Surrogate-model predictions

* Pm-3m KTaO3(100) on Fm-3m CaO(100): surrogate r²SCAN+rVV10 ideal work of separation 0.37 J m-2
* P-6m2 ZrTe(10-10) on Pm-3m Ca3SnO(110): surrogate r²SCAN+rVV10 (remark: this method failed a lab check: work of separation) ideal work of separation 0.83 J m-2
* F-43m HoAuSn(110) on P4/nmm BiOCl(001): surrogate r²SCAN+rVV10 ideal work of separation 0.7 J m-2
* I4/m Nb5Se4(100) on R-3c Al2O3(01-12): surrogate r²SCAN+rVV10 (remark: this method failed a lab check: work of separation) ideal work of separation 0.45 J m-2
* Fm-3m YH2(111) on P-3m1 Ag2F(01-11): surrogate r²SCAN+rVV10 ideal work of separation 2.5 J m-2
* Pm-3n V3Sb(111) on P6/mmm ThNi2(0001): surrogate r²SCAN+rVV10 ideal work of separation 4.87 J m-2
* I-4 Ni3P(110) on R-3m RbErS2(10-14): surrogate r²SCAN+rVV10 (remark: this method failed a lab check: work of separation) ideal work of separation 0.93 J m-2
* P213 CoSi(110) on Pmn21 WTe2(001): surrogate r²SCAN+rVV10 ideal work of separation 0.62 J m-2
* P4_2/mnm MoO2(100) on C2/c SrGa4O7(100): surrogate r²SCAN+rVV10 (remark: this method failed a lab check: work of separation) ideal work of separation 1.62 J m-2
* Hf(0001) in contact with Pt-terminated PtCoO2(0001): surrogate r²SCAN+rVV10 (remark: this method has passed no lab check, and failed one on pairs that react) ideal work of separation 7.19 J m-2
* I4/mmm Pa(110) on P6_3/mmc WS2(0001): surrogate r²SCAN+rVV10 (remark: this method failed a lab check: work of separation) ideal work of separation 1.93 J m-2
* Pm-3n W(111) on I4/mcm CoSn2(100): surrogate r²SCAN+rVV10 ideal work of separation 3.88 J m-2
* Pnma SrNbO3(010) on Pm-3m TaIr3(110): surrogate r²SCAN+rVV10 ideal work of separation 3.29 J m-2
* P4/mmm BaNb7O9(001) on Pm-3m NdB6(111): surrogate r²SCAN+rVV10 ideal work of separation 1.06 J m-2
* I4/mcm Zr2Si(211) on I4/mmm ZrH2(101): surrogate r²SCAN+rVV10 ideal work of separation 2.52 J m-2
* Pm-3m Sc3InN(110) on Fm-3m Rb2S(110): surrogate r²SCAN+rVV10 (remark: this method failed a lab check: work of separation) ideal work of separation 0.86 J m-2
* Im-3m W(110) on P-3m1 Ge2Sb2Te5(0001): surrogate r²SCAN+rVV10 (remark: this method failed a lab check: work of separation) ideal work of separation 1.88 J m-2
* P-6m2 MoP(10-10) on Fddd InOF(011): surrogate r²SCAN+rVV10 (remark: this method failed a lab check: work of separation) ideal work of separation 0.92 J m-2
* Cmcm BaPd(010) on P4_2/mnm RuIn3(001): surrogate r²SCAN+rVV10 (remark: this method failed a lab check: work of separation) ideal work of separation 1.37 J m-2
* Cmcm BaPd(010) on Pm-3n Cr3Si(100): surrogate r²SCAN+rVV10 ideal work of separation 2.06 J m-2
* Fm-3m LiCl(100) on Pm-3m K3AuO(100): surrogate r²SCAN+rVV10 ideal work of separation 0.25 J m-2
* Fm-3m ThN(100) on C2221 Y3TaO7(010): surrogate r²SCAN+rVV10 (remark: this method failed a lab check: work of separation) ideal work of separation 1.36 J m-2
* Pnma SrSnO3(010) on P4/nmm SmSF(001): surrogate r²SCAN+rVV10 ideal work of separation 1.15 J m-2
* Pm-3m RuAl(100) on I4/mmm Pr2O2Te(103): surrogate r²SCAN+rVV10 (remark: this method failed a lab check: work of separation) ideal work of separation 2.55 J m-2
* Pm-3m RuAl(100) on R-3m KLuS2(10-11): surrogate r²SCAN+rVV10 (remark: this method failed a lab check: work of separation) ideal work of separation 1.49 J m-2
* Fm-3m TaC(100) on Pn-3m Cu2O(110): surrogate r²SCAN+rVV10 (remark: this method failed a lab check: work of separation) ideal work of separation 1.73 J m-2
* Pm-3m MgAu(111) on P6_3mc CdS(10-10): surrogate r²SCAN+rVV10 (remark: this method failed a lab check: work of separation) ideal work of separation 1.04 J m-2
* I-42d CuAlTe2(001) on P-42m AgIn5Se8(001): surrogate r²SCAN+rVV10 ideal work of separation 0.28 J m-2
* Pm-3m Ti3InN(100) on Fm-3m ZrC(100): surrogate r²SCAN+rVV10 ideal work of separation 2.71 J m-2
* P6_3/mmc Nd(0001) on Fm-3m Mg2Ge(110): surrogate r²SCAN+rVV10 (remark: this method failed a lab check: work of separation) ideal work of separation 1.63 J m-2
* P6_3/mmc Hf(0001) on P6/mmm YGa2(0001): surrogate r²SCAN+rVV10 ideal work of separation 3.41 J m-2
* Fm-3m NaH(100) on R-3c IrF3(10-11): surrogate r²SCAN+rVV10 ideal work of separation 2.45 J m-2